# Properties predicted by machine learning for real and hypothetical materials

MoSi-ended Mo₃Si(001) (A15 structure) covered by Ga(010) by ML-r2SCAN+rVV10 (remark: this method failed a lab check) → separation work 2.90 J/m^2
a-Hf-Zr-Ga-O-N (cation ratio Hf:Zr:Ga = 43:34:23, N/(N+O) = 0.5) by ML-r2SCAN+rVV10 (remark: a learned potential made the glass) → mass density ρ_m 7.55 g/cm³
Ra(OH)Cl in Pnma, O vacancy (VO), Δμ at the growth limit of lowest defect ΔH_f by ML-r2SCAN with HSE06 band edges (remark: further charges may be stable) → energy of defect formation with the Fermi level at the gap centre 1.35 eV
a-Ge–As–Se (20 at.% Ge, 43 at.% As and 37 at.% Se) by ML-r²SCAN (remark: a learned potential made the glass) → DC dielectric constant 12.4
LaGeS₂ in P2₁2₁2₁ by ML-r²SCAN → high-frequency dielectric constant 10.0
hafnium nitride chloride (HfNCl) in P2₁/c, (011) surface, from the bulk band edges by ML-r²SCAN → E_vac − E_VBM 6.36 eV
gallium silicide (GaSi₅) in Pm3̄n by ML-GGA-PBEsol → room-temperature resistivity 32.8 uOhm cm
a-In-Zn-Sn-O (cation ratio In:Zn:Sn = 45:39:16) by ML-r2SCAN+rVV10 (remark: a learned potential made the glass) → modulus of elasticity in tension 107 GPa